Machine-learning estimates for materials that may not exist (not simulated directly)

crystal & symmetry & system & theory & result \\
\hline
TaNiSn & F-43m & - & ML-r2SCAN meta-GGA & interband contribution to ε2 at 0.5 eV 11.1 \\
KGeGa3O6 & P-1 & - & ML-r2SCAN meta-GGA & conduction-band polaron binding energy 145 meV \\
MnPtF6 & R-3 & - & ML-r²SCAN+U & modulus of hydrostatic compression 27 GPa \\
Sr2AgPd3 & Cm & - & ML-r2SCAN meta-GGA & minimum unscreened plasma energy over polarizations 3.22 eV \\
MnNi2ZnTa & P4/mmm & - & ML-r2SCAN meta-GGA & dip reflectance 50.1 % \\
Mg2CdHgS4 & I-42m & (110) surface, from the bulk band edges & ML-HSE06 hybrid DFT & conduction band minimum below the vacuum level 4.22 eV \\
Ag2HfSe3 & C2/m & - & ML-r²SCAN+rVV10 & estimated slope of the minimum direct gap vs. ln(V/V0) 1.55 eV \\
Pt6In3Si2B2 & P-62m & - & ML-r2SCAN meta-GGA & vF,rms 6.83 ×10⁵ m/s \\